## Rb2NiF5 (space group P4/mmm)
ML-r2SCAN+U shifted to the HSE06 gap results
reciprocal dispersive power: 36.5

## RbCoF3 (space group Pm-3m)
ML-r2SCAN shifted to the HSE06 gap results
reciprocal dispersive power: 77

## SnGeTe2 (space group Pm)
ML-r2SCAN shifted to the HSE06 gap results
reciprocal dispersive power: 8.4

## TiNb2MoO10 (space group P-3)
ML-r2SCAN shifted to the HSE06 gap results
reciprocal dispersive power: 17.4

## ThBeBr6 (space group Cc)
ML-r2SCAN+rVV10 shifted to the HSE06 gap results
reciprocal dispersive power: 27.4

## C16H24I2O8 (space group P-1)
ML-r2SCAN+rVV10 shifted to the HSE06 gap results
reciprocal dispersive power: 26.9

## Ge7H16N2O (space group P21212)
ML-r2SCAN+rVV10 shifted to the HSE06 gap results
reciprocal dispersive power: 20.5

## SrCaGa2AsPO10 (space group P1)
ML-r2SCAN shifted to the HSE06 gap results
reciprocal dispersive power: 56.3